Estimated by a model fitted to DFT

At the ML-predicted r2SCAN+rVV10 level, P63/mmc Co(10-10) on Fm-3m Ir(100) shows a work of separation of 4.73 J m⁻².
At the ML-predicted r2SCAN+rVV10 level, I4/mcm Ir3Si(001) on R-3m LiPb(10-11) shows a work of separation of 2.79 J m⁻².
According to ML-predicted r2SCAN+rVV10, P21 Te2O5(100) on P63/mmc WS2(0001) has a work of separation of 0.58 J m⁻².
At the ML-predicted r2SCAN+rVV10 level, P63/mmc Ti(10-10) on P6/mmm MgB2(10-11) shows a work of separation of 3.94 J m⁻².
At the ML-predicted r2SCAN+rVV10 level, R3m NiS(11-20) on P-6m2 ZrTe(10-10) shows a work of separation of 0.43 J m⁻².
According to ML-predicted r2SCAN+rVV10, P6/mmm CoSn(10-10) on Fm-3m YH2(111) has a work of separation of 2.11 J m⁻².
According to ML-predicted r2SCAN+rVV10, P63mc MoN(10-10) on I4/mmm Bi2O2Te(101) (remark: this method failed a lab check: work of separation) has a work of separation of 1.53 J m⁻².
At the ML-predicted r2SCAN+rVV10 level, Fm-3m Cu(111) on Cmcm ScGe(001) shows a work of separation of 2.36 J m⁻².